A fitted model's guesses (not first-principles results)

Formula; Symmetry; Case; Method; Remark; Result
bismuth indium sulfide BiInS3; P21/m, no. 11; Er_Bi center, in the growth that favours it most; ML-r2SCAN+rVV10 with HSE06 band edges; further charges may be stable; formation energy with the Fermi level at midgap 0.18 eV
B1 Ca1 Co1 O4; Pnma, no. 62; -; ML-r²SCAN; -; bulk modulus B 178 GPa
LiAu7In2; I4/mmm; (001) surface; ML-r²SCAN; -; surface energy per unit area 0.79 J/m^2
S2 Sn2 Te1; R-3m, no. 166; -; ML-r2SCAN+rVV10; -; predicted VBM–CBM gap 0.00 eV
lanthanum indium oxide LaIn3O6; C2/m, no. 12; temperature: 300; ML-r²SCAN; -; lattice contribution to the thermal conductivity at 300 K (directional average, single isotope per element, r2SCAN + BTE) 8.1 W/mK
SiGeTiOx glass (Si:Ge:Ti = 72:18:10); -; -; ML-r²SCAN; a learned potential made the glass; static k value 4.55
amorphous SiO2/HfO2 with a mixed-oxide dipole layer (50% Rb, 50% Tm); -; -; ML-r²SCAN; "a learned potential made the glass; this method failed a lab check; the HfO2 is largely crystalline"; ΔV_T -1.160 V
Mg2Si(111) [Fm-3m] deposited on WSi2(001) [I4/mmm], coincidence cell 4; -; -; ML-r2SCAN+rVV10; this method failed a lab check; work of interfacial separation 1.65 J/m^2
Ag (silver); Fm-3m, no. 225; dilute Rh dopant; ML-r²SCAN; -; dissolution energy from the elemental solute 0.75 eV
lutetium magnesium copper arsenide LuMgCuAs2; P3m1, no. 156; -; ML-r²SCAN; -; lattice contribution to the thermal conductivity at 300 K (directional average, single isotope per element, r2SCAN + BTE) 2.09 W/mK
In–Al–Sb–Te glass (22 at.% In, 5 at.% Al, 25 at.% Sb and 48 at.% Te); -; -; ML-r2SCAN+rVV10; a learned potential made the glass; mass density ρ_m 5.80 g/cc
cobalt bismuth antimonide Co5BiSb4; R3m, no. 160; (11-20) slab; ML-r2SCAN+rVV10; -; surface energy per unit area 1.16 J/m^2